Surrogate-model predictions

hexagonal BaNiO3(11-20)/trigonal CdAs2O6(10-10)
functional: surrogate r2SCAN+rVV10
work of separation: 1.2 J/m2

Fd-3m YIr2(111) on Pm-3m NdCd(100)
functional: surrogate r2SCAN+rVV10
work of separation: 3.5 J/m2

cubic FeNi3(111)/cubic InP(111)B
functional: surrogate r2SCAN+rVV10
remark: this method failed a lab check: work of separation
work of separation: 2.8 J/m2

I41/a BaWO4(112) on I-4 ZnAl2Se4(100)
functional: surrogate r2SCAN+rVV10
work of separation: 0.4 J/m2

hexagonal Ru(0001)/tetragonal LaOF(100)
functional: surrogate r2SCAN+rVV10
remark: this method failed a lab check: work of separation
work of separation: 0.9 J/m2

fluorite-type NiSi2(111)/chalcopyrite-type CuPN2(110)
functional: surrogate r2SCAN+rVV10
remark: this method failed a lab check: work of separation
work of separation: 2.1 J/m2

Pb(111) in contact with HfSiO4(101) (zircon structure)
functional: surrogate r2SCAN+rVV10
remark: this method failed a lab check: a work of adhesion's change between two substrates
work of separation: 0.7 J/m2

hexagonal NbB2(0001)/Mn5Si3-type Y5Si3(0001)
functional: surrogate r2SCAN+rVV10
work of separation: 3.5 J/m2